Estimates from a network trained on simulations:

Compound  Functional  Remark  Result
junction between BaxPb1−xSnO3 (x = 0.5) and BaTiO3, pseudomorphic on K0.5Ag0.5NbO3(001)  an ML model of a dielectric-dependent hybrid + spin-orbit coupling  this method failed a lab check  conduction band discontinuity ΔEc (positive if higher in BaTiO3) 0.16 eV
junction between KxNa1−xTaO3 (x = 0.5) and BaSnO3, pseudomorphic on K0.5Ag0.5TaO3(001)  an ML model of a dielectric-dependent hybrid + spin-orbit coupling  this method failed a lab check  conduction band discontinuity ΔEc (positive if higher in BaSnO3) -0.55 eV
junction between BaSnO3 and SrZrxSn1−xO3 (x = 0.5), pseudomorphic on LaYO3(001)  an ML model of a dielectric-dependent hybrid + spin-orbit coupling  this method failed a lab check  conduction band discontinuity ΔEc (positive if higher in SrZr0.5Sn0.5O3) 3.47 eV
junction between β-Al0.75In0.5Ga0.75O3 and β-AlGaO3, pseudomorphic on β-In0.25Ga1.75O3(001)  an ML model of a dielectric-dependent hybrid + spin-orbit coupling  this method failed a lab check  conduction band discontinuity ΔEc (positive if higher in β-AlGaO3) 0.69 eV
Ba0.5Sr0.5TiO3/KNbO3 on CaZrO3(001)  an ML model of a dielectric-dependent hybrid + spin-orbit coupling  this method failed a lab check  conduction band discontinuity ΔEc (positive if higher in KNbO3) -0.52 eV
junction between KTaxSb1−xO3 (x = 0.5) and SrxPb1−xSnO3 (x = 0.5), pseudomorphic on LaYO3(001)  an ML model of a dielectric-dependent hybrid + spin-orbit coupling  this method failed a lab check  conduction band discontinuity ΔEc (positive if higher in Sr0.5Pb0.5SnO3) -0.59 eV
junction between NaSbO3 and CaSnO3, pseudomorphic on Sr0.5Pb0.5SnO3(001)  an ML model of a dielectric-dependent hybrid + spin-orbit coupling  this method failed a lab check  conduction band discontinuity ΔEc (positive if higher in CaSnO3) 1.63 eV
junction between β-AlGaO3 and β-(InxGa1−x)2O3 (x = 0.125), pseudomorphic on β-Al0.75In0.25GaO3(001)  an ML model of a dielectric-dependent hybrid + spin-orbit coupling  this method failed a lab check  conduction band discontinuity ΔEc (positive if higher in β-In0.25Ga1.75O3) -1.07 eV
junction between β-(AlxGa1−x)2O3 (x = 0.25) and β-Al1.25In0.5Ga0.25O3, pseudomorphic on β-Al1.25In0.5Ga0.25O3(010)  an ML model of a dielectric-dependent hybrid + spin-orbit coupling  this method failed a lab check  conduction band discontinuity ΔEc (positive if higher in β-Al1.25In0.5Ga0.25O3) -0.06 eV
junction between β-(AlxGa1−x)2O3 (x = 0.125) and β-Ga2O3, pseudomorphic on β-Al0.25In0.25Ga1.5O3(010)  an ML model of a dielectric-dependent hybrid + spin-orbit coupling  this method failed a lab check  conduction band discontinuity ΔEc (positive if higher in β-Ga2O3) -0.23 eV
junction between β-AlxIn1−xGaO3 (x = 0.75) and β-Al0.25In0.5Ga1.25O3, pseudomorphic on β-Ga2O3(001)  an ML model of a dielectric-dependent hybrid + spin-orbit coupling  this method failed a lab check  conduction band discontinuity ΔEc (positive if higher in β-Al0.25In0.5Ga1.25O3) -0.63 eV
KTaO3/LaAl0.25Ga0.75O3 on NdInO3(001)  an ML model of a dielectric-dependent hybrid + spin-orbit coupling  this method failed a lab check  conduction band discontinuity ΔEc (positive if higher in LaAl0.25Ga0.75O3) 1.78 eV
junction between LaScO3 and BaxSr1−xTiO3 (x = 0.5), pseudomorphic on BiScO3(001)  an ML model of a dielectric-dependent hybrid + spin-orbit coupling  this method failed a lab check  conduction band discontinuity ΔEc (positive if higher in Ba0.5Sr0.5TiO3) -2.67 eV
junction between BiScO3 and BaxSr1−xTiO3 (x = 0.5), pseudomorphic on KTaO3(001)  an ML model of a dielectric-dependent hybrid + spin-orbit coupling  this method failed a lab check  conduction band discontinuity ΔEc (positive if higher in Ba0.5Sr0.5TiO3) -0.86 eV
junction between LaAlxSc1−xO3 (x = 0.25) and SrxPb1−xTiO3 (x = 0.5), pseudomorphic on PbSnO3(001)  an ML model of a dielectric-dependent hybrid + spin-orbit coupling  this method failed a lab check  conduction band discontinuity ΔEc (positive if higher in Sr0.5Pb0.5TiO3) -2.70 eV
junction between AgNbO3 and KTaO3, pseudomorphic on SrTiO3(001)  an ML model of a dielectric-dependent hybrid + spin-orbit coupling  this method failed a lab check  conduction band discontinuity ΔEc (positive if higher in KTaO3) 0.61 eV
junction between β-Y2O3 and β-AlGaO3, pseudomorphic on β-Al0.5Ga1.5O3(−201)  an ML model of a dielectric-dependent hybrid + spin-orbit coupling  this method failed a lab check  conduction band discontinuity ΔEc (positive if higher in β-AlGaO3) -0.86 eV
junction between AgNbO3 and BaHfxSn1−xO3 (x = 0.75), pseudomorphic on LaScO3(001)  an ML model of a dielectric-dependent hybrid + spin-orbit coupling  this method failed a lab check  conduction band discontinuity ΔEc (positive if higher in BaHf0.75Sn0.25O3) 2.96 eV
junction between PbZrO3 and LaScO3, pseudomorphic on BaTiO3(001)  an ML model of a dielectric-dependent hybrid + spin-orbit coupling  this method failed a lab check  conduction band discontinuity ΔEc (positive if higher in LaScO3) 2.22 eV
junction between Sr0.5Ca0.5Hf0.25Sn0.75O3 and PbTiO3, pseudomorphic on SrHfO3(001)  an ML model of a dielectric-dependent hybrid + spin-orbit coupling  this method failed a lab check  conduction band discontinuity ΔEc (positive if higher in PbTiO3) -1.13 eV
β-Al1.5Ga0.5O3/β-In0.25Ga1.75O3 on β-AlGaO3(010)  an ML model of a dielectric-dependent hybrid + spin-orbit coupling  this method failed a lab check  conduction band discontinuity ΔEc (positive if higher in β-In0.25Ga1.75O3) -1.85 eV
junction between LaLuO3 and LaScO3, pseudomorphic on GdScO3(001)  an ML model of a dielectric-dependent hybrid + spin-orbit coupling  this method failed a lab check  conduction band discontinuity ΔEc (positive if higher in LaScO3) -0.78 eV
junction between KTaO3 and NaTaO3, pseudomorphic on K0.5Ag0.5Ta0.75Sb0.25O3(001)  an ML model of a dielectric-dependent hybrid + spin-orbit coupling  this method failed a lab check  conduction band discontinuity ΔEc (positive if higher in NaTaO3) 0.35 eV
junction between KTaxNb1−xO3 (x = 0.5) and CaHfO3, pseudomorphic on KTa0.5Nb0.5O3(001)  an ML model of a dielectric-dependent hybrid + spin-orbit coupling  this method failed a lab check  conduction band discontinuity ΔEc (positive if higher in CaHfO3) 3.09 eV
junction between YLuO3 and SrHfO3, pseudomorphic on KTaO3(001)  an ML model of a dielectric-dependent hybrid + spin-orbit coupling  this method failed a lab check  conduction band discontinuity ΔEc (positive if higher in SrHfO3) -0.92 eV
junction between SrHfO3 and NaSbO3, pseudomorphic on KTaO3(001)  an ML model of a dielectric-dependent hybrid + spin-orbit coupling  this method failed a lab check  conduction band discontinuity ΔEc (positive if higher in NaSbO3) -3.73 eV
junction between PbTiO3 and LaAlxSc1−xO3 (x = 0.25), pseudomorphic on SrTiO3(001)  an ML model of a dielectric-dependent hybrid + spin-orbit coupling  this method failed a lab check  conduction band discontinuity ΔEc (positive if higher in LaAl0.25Sc0.75O3) 2.85 eV
junction between KxAg1−xNbO3 (x = 0.5) and Ca0.5Pb0.5Sn0.5Ti0.5O3, pseudomorphic on PbSnO3(001)  an ML model of a dielectric-dependent hybrid + spin-orbit coupling  this method failed a lab check  conduction band discontinuity ΔEc (positive if higher in Ca0.5Pb0.5Sn0.5Ti0.5O3) 1.22 eV
junction between LaGaO3 and La0.5Bi0.5Al0.25Sc0.75O3, pseudomorphic on SrTiO3(001)  an ML model of a dielectric-dependent hybrid + spin-orbit coupling  this method failed a lab check  conduction band discontinuity ΔEc (positive if higher in La0.5Bi0.5Al0.25Sc0.75O3) -1.09 eV
junction between SrZrxHf1−xO3 (x = 0.25) and SrSnO3, pseudomorphic on BiInO3(001)  an ML model of a dielectric-dependent hybrid + spin-orbit coupling  this method failed a lab check  conduction band discontinuity ΔEc (positive if higher in SrSnO3) -2.32 eV
LaLuO3/BaHf0.75Ge0.25O3 on SrHf0.75Ti0.25O3(001)  an ML model of a dielectric-dependent hybrid + spin-orbit coupling  this method failed a lab check  conduction band discontinuity ΔEc (positive if higher in BaHf0.75Ge0.25O3) -1.46 eV
junction between PbHfxTi1−xO3 (x = 0.75) and CaZrO3, pseudomorphic on PbSn0.5Ti0.5O3(001)  an ML model of a dielectric-dependent hybrid + spin-orbit coupling  this method failed a lab check  conduction band discontinuity ΔEc (positive if higher in CaZrO3) 1.65 eV